| compound | space group | case | functional | remark | result |
|---|---|---|---|---|---|
| Y₄CSe | C2/c | carbon–yttrium anti-site defect pair, charge: 0 | ML-r2SCAN meta-GGA | - | formation energy of a pair of neighbouring anti-site defects 7.01 eV |
| Be₄CuPt₃ | Im3̄m | - | ML-MS2 | - | formation energy -0.60 eV per atom |
| (101̄1) ZnSrSi surface | P6₃/mmc | - | ML-r2SCAN meta-GGA | - | surface energy σ 0.96 J/m^2 |
| (103) Ga₂Al₃Ge₆P surface | P4̄2c | - | ML-r2SCAN meta-GGA | - | IP 4.93 eV |
| LaTi3O6 | C2/m | - | ML-r²SCAN+U, with HSE06's ε∞ | - | static dielectric constant κ 18.6 |
| ordered CdSe₀.₇₅S₀.₂₅ | Pmn2₁ | Be interstitial defect (Beᵢ) | an ML model of the study of a defect (r²SCAN, against HSE06's band edges, with one trapped carrier's self-interaction removed) | further charges may be stable | ΔH_f of the defect at E_F = E_VBM + E_g/2 in its most favorable growth limit 0.83 eV |
| HgCu₂GeS₄ | Pmn2₁ | Li substitutional on Hg (Li_Hg) | ML-r²SCAN with HSE06 band edges | further charges may be stable | donor level (+/0) above E_v 0.01 eV |
| ScCsCl₄ | Pbcn | - | ML-r²SCAN and r²SCAN+rVV10 | - | static dielectric constant κ 6.50 |
| Au₇SnZnPm₃ | Pm | - | ML-r2SCAN meta-GGA | 4f levels left out | predicted E_g 0.00 eV |
| Be₂Ni₃Si₄ | Imm2 | - | ML-r2SCAN meta-GGA | - | plasma energy ħω_p 5.35 eV |
| monolayer PtSe2 on TiN(100) | - | - | ML-r²SCAN+rVV10 | - | work of adhesion W_adh for rigid separation 1.02 J/m^2 |
| ML PdS₂ in contact with Td-MoTe₂ | - | - | ML-r²SCAN+rVV10 with HSE06 band edges | this method failed a lab check | φ_Bn 0.85 eV |
| (010) SnDyCuSeS₂ surface | Pc | from the bulk band edges | ML-r2SCAN meta-GGA | 4f levels left out | IP 5.03 eV |
| Cr₇YNi₈F₄₀ | P1 | - | ML-r²SCAN+U | - | formation energy -2.80 eV per atom |
| P4/mmm FePd(001)/P6/mmm BaAg₅(0001) junction, lattice match 2 | - | - | ML-r²SCAN+rVV10 | this method failed a lab check | work of separation 2.77 J/m^2 |
| YbCs₂F₆ | P6̄2m | - | ML-r2SCAN meta-GGA | - | plasma energy ħω_p 0.29 eV |
| AgMg(110)/VB(111) stack | - | - | ML-r²SCAN+rVV10 | this method failed a lab check | work of separation 2.59 J/m^2 |
| HfSiO₄/Ti₃Co interface | - | - | ML-r2SCAN meta-GGA | a learned potential made the glass; this method failed a lab check | Φ_m,eff 3.92 eV |
| ML PtTe₂ in contact with In(101) | - | - | ML-r²SCAN+rVV10 | - | work of adhesion W_adh for rigid separation 0.57 J/m^2 |
| (0001) W₆Ta₅ surface | P6₃/mcm | - | ML-r2SCAN meta-GGA | - | work function Φ 4.21 eV |
| Sr2Pd5Sn3 | Ibam | (011) surface | ML-r2SCAN meta-GGA | - | work function Φ 3.56 eV |
| melt-quenched amorphous (Al₂O₃)₀.₂₅(SiO₂)₀.₃₅(TiO₂)₀.₂₃₇(MgO)₀.₁₆₃ | - | - | ML-r2SCAN meta-GGA | a learned potential made the glass | static dielectric constant 8.9 |
| Ni2EuTa2O8 | R-3m | - | ML-r2SCAN meta-GGA | - | formation energy -2.58 eV per atom |
| Sr₂AlCu₂Si₂AgAs₆ | C2/c | at a temperature of 300 K | ML-r2SCAN meta-GGA | - | lattice thermal conductivity κ_pure of isotopically pure material 0.97 W/mK |